Q: What does ML-r²SCAN give for strontium cyanate (P1)?
A: The m<sub>h</sub>* is 6.0 mₑ.

Q: What does ML-r²SCAN give for K<sub>2</sub>CuVSe<sub>2</sub>S<sub>2</sub> (Fdd2)?
A: The m<sub>h</sub>* is 1.88 mₑ.